Estimated by a model fitted to DFT

[ML-r²SCAN+rVV10] platinum (001) in contact with dinickel boride (101) (remark: this method has passed no lab check, and failed one on pairs that react): work of separation (WoS) = 4.34 J m⁻²
[ML-r²SCAN+rVV10] F-43m TiNiSn(110) on Fddd Ag2SO4(011): work of interfacial separation = 2.11 J m⁻²
[ML-r²SCAN+rVV10] tetragonal tin (100)/α-Pt2Si (100) interface: work of interfacial separation = 1.96 J m⁻²
[ML-r²SCAN+rVV10] tetragonal lead chlorofluoride (001)/cubic silver bromide (111) interface: work of interfacial separation = 0.33 J m⁻²
[ML-r²SCAN+rVV10] marcasite-type nickel diantimonide (101)/cubic barium oxide (100) interface (remark: this method failed a lab check: work of separation): work of interfacial separation = 0.52 J m⁻²
[ML-r²SCAN+rVV10] Pm-3m ScAl3(110) on F-43m InSb(110) (remark: this method failed a lab check: work of separation): work of interfacial separation = 1.36 J m⁻²
[ML-r²SCAN+rVV10] Pmmn Cu3Al(100) on Im-3m W(111): work of interfacial separation = 3.78 J m⁻²
[ML-r²SCAN+rVV10] Pnnm Ti2Se(100) on I-42d SiO2(110) (remark: this method failed a lab check: work of separation): work of interfacial separation = 2.3 J m⁻²